{"formula": "BiTlS2", "sg": "R3m", "xc": "ML-r²SCAN and r²SCAN+rVV10", "static εr": 66}
{"formula": "P-3m1 Sc2C (01-11) contact on R-3c AlF3 (01-12)", "xc": "ML-r²SCAN+rVV10 with HSE06 band edges", "remark": "this method failed a lab check", "φBn [eV]": 2.5}
{"formula": "Sn3TeS2O3", "sg": "Pca21", "xc": "ML-r²SCAN+rVV10", "heat of formation [eV per atom]": -1.0}
{"formula": "CaLaRuO4", "sg": "Aem2", "case": "(011) face", "xc": "ML-r²SCAN+U", "E_surf [J m-2]": 1.3}
{"formula": "Nb4Al4Pd14Pt13", "sg": "P4/m", "case": "neutral missing aluminum atom (v(Al)), under aluminum-rich conditions", "xc": "ML-r2SCAN", "defect formation energy [eV]": 3.4}
{"formula": "P63/mmc MoS2 (0001)/Fd-3m Si (110) interface, coincidence cell 2", "xc": "ML-r²SCAN+rVV10 with HSE06 band edges", "valence band lineup (MoS2 measured from Si) [eV]": 0.0}
{"formula": "Sr3Ca5Mn5Ge3O24", "sg": "P1", "xc": "ML-r²SCAN+U", "heat of formation [eV per atom]": -2.5}
{"formula": "Sc9Mg3O2", "sg": "P-3m1", "xc": "ML-HSE06", "estimated bandgap [eV]": 0.0}
{"formula": "glassy 56.1Ga2O3–37.4SnO2–6.5Al2O3 (mol%)", "xc": "ML-r²SCAN+rVV10", "remark": "a learned potential made the glass", "density (d) [g/cm^3]": 5.5}
{"formula": "Cu2TaMnSe4", "sg": "I-4", "case": "(110) face", "xc": "ML-r²SCAN+rVV10", "E_surf [J m-2]": 0.5}
{"formula": "Pnma BiF3 (101)/P-3m1 Pd3P2S8 (0001) interface", "xc": "ML-r²SCAN+rVV10 with HSE06 band edges", "valence band lineup (BiF3 measured from Pd3P2S8) [eV]": -1.7}
{"formula": "ThZr4Ga4Fe9", "sg": "P63/mmc", "xc": "ML-PBEsol", "intrinsic resistivity at 300 K [μΩ cm]": 131}
{"formula": "Ag8Al8TeS15", "sg": "C2", "case": "aluminum vacancy (v(Al)) diffusion, ion charge: 1, path: the easiest", "xc": "ML-HSE06 on a learned potential's paths", "migration energy [eV]": 1.2}
{"formula": "C7H7NO4", "sg": "P-4m2", "xc": "ML-r2SCAN", "remark": "without LO-TO splitting", "highest optical phonon frequency at Γ [cm-1]": 3358}
{"formula": "RbCs6O2", "sg": "Ibam", "xc": "ML-HSE06", "estimated bandgap [eV]": 0.0}
{"formula": "Zr2Si on BAs(001)", "xc": "ML-r²SCAN with HSE06 band edges", "remark": "this method failed a lab check", "φBn [eV]": 1.1}
{"formula": "ScTi3N4", "sg": "R-3m", "case": "(10-14) surface", "xc": "ML-r2SCAN", "E_surf [J m-2]": 1.5}
{"formula": "InAs0.875P0.125/Hg0.125Zn0.625Cd0.25S0.1875Te0.8125 on Zn0.5Cd0.5Se(001)", "xc": "ML-HSE06+SOC", "remark": "this method failed a lab check", "conduction band lineup (Hg0.125Zn0.625Cd0.25S0.1875Te0.8125 measured from InAs0.875P0.125) [eV]": 0.8}
{"formula": "Pt4IrGe2Si", "sg": "P21", "case": "(10-1) face", "xc": "ML-PBEsol", "electron work function [eV]": 5.0}
{"formula": "K3Gd3Ti4C2O18", "sg": "C2/c", "xc": "ML-r2SCAN", "static εr": 18}
{"formula": "Sr2MnTiO6", "sg": "Fm-3m", "case": "(111) face, from the bulk band edges", "xc": "ML-r²SCAN+U", "IP [eV]": 4.5}
{"formula": "MnNbCo2", "sg": "Fm-3m", "case": "(331) face", "xc": "ML-r2SCAN", "r²SCAN adsorption energy of H [eV]": -0.9}
{"formula": "amorphous SiO2/HfO2 gate stack with 3.6×10¹⁴ cations/cm² in its TmO_x dipole layer", "xc": "ML-r2SCAN", "remark": "a learned potential made the glass; this method failed a lab check; the HfO2 is largely crystalline", "ΔVth [V]": -0.24}
{"formula": "Cd2OTe", "sg": "I-42d", "case": "phosphorus incorporated on the tellurium sublattice (P(Te))", "xc": "an ML model of the study of a defect (r²SCAN, against HSE06's band edges)", "remark": "further charges may be stable", "E_form (mid-gap Fermi level, growth conditions favoring the defect) [eV]": 1.2}